crystal & space group & theory & ρ(300 K) [μΩ-cm] \\
\hline
Cu2CoSn3 & P312 & ML-DFT (PBEsol) & 15.3 \\